crystal & symmetry & system & theory & energy to exchange two nearby atoms [eV] \\
\hline
Sr$_3$Ir$_2$Sb$_4$ & C2/m & paired Ir-on-Sb and Sb-on-Ir antisites, charge: 0 & ML-r2SCAN & 2.20 \\
Ta$_5$Nb$_4$Ga$_6$Pd$_{45}$ & P4/mmm & paired Ga-on-Pd and Pd-on-Ga antisites, charge: 0 & ML-r2SCAN & 0.52 \\
Ba$_6$Mg$_{23}$ & Fm-3m & paired Ba-on-Mg and Mg-on-Ba antisites, charge: 0 & ML-r2SCAN & 1.39 \\
LiIr(SO$_4$)$_2$ & C2/m & paired O-on-Li and Li-on-O antisites, charge: 0 & ML-r2SCAN & 3.59 \\